Estimates, from a fitted model

ML-estimated polycrystalline bulk modulus [GPa]:
Ni<sub>0.98</sub>W<sub>0.02</sub> | 196
SnCuF4 (I41md) | 36.9
In<sub>2</sub>Al<sub>4</sub>O<sub>9</sub> | 200
Fe<sub>0.77</sub>B<sub>0.23</sub>HO<sub>2</sub> | 112
NiIn<sub>2</sub>Li | 82
Fe0.8Mg1.2SiO4 | 143
Sn<sub>0.4</sub>Au<sub>0.6</sub>Se (C2/m) | 35.2
Lu<sub>2</sub>Rb<sub>3</sub>Cl<sub>9</sub> | 19.2
Cr<sub>3</sub>N | 225
CsGaSiO4 | 46.7
In<sub>2</sub>Mn<sub>2</sub>Ba | 41.3
Er<sub>0.92</sub>Gd<sub>0.08</sub>TiGa | 84
SnLuAu<sub>2</sub> (Fm-3m) | 109
Te<sub>0.99</sub>S<sub>0.01</sub> | 19.3
Sb8O3 | 51
CuPd0.1Pt6.9 | 266
P<sub>2</sub>Se<sub>3</sub>O<sub>11</sub> | 36.8
Hf<sub>0.5</sub>Zr<sub>0.5</sub> | 100
MgGeP2 (I-42d) | 71
MnAsAl | 74
BaFe<sub>4</sub>P<sub>12</sub> | 142
CeCaO<sub>3</sub> | 120
Mn<sub>0.9118</sub>Pd<sub>0.0582</sub>Sb<sub>2</sub> (I4/mcm) | 54
Mg0.987Ca1.57Fe0.01Mn0.002C1.431O6 | 95
BaCe<sub>0.91</sub>In<sub>0.09</sub>S<sub>2.925</sub> | 53
Ni<sub>2</sub>CeP<sub>2</sub> (I4/mmm) | 109
Fe<sub>0.4</sub>Nb<sub>0.6</sub>PbO<sub>3</sub> (Cm) | 114
K2Zn3Ge4O12 | 52
Pd<sub>2</sub>Ag<sub>5</sub>Cl<sub>9</sub> | 28.1
CeB<sub>3</sub> | 158
K<sub>2</sub>P<sub>12</sub>Ba<sub>9</sub>O<sub>40</sub> | 51
GaNaS<sub>2</sub> | 36.0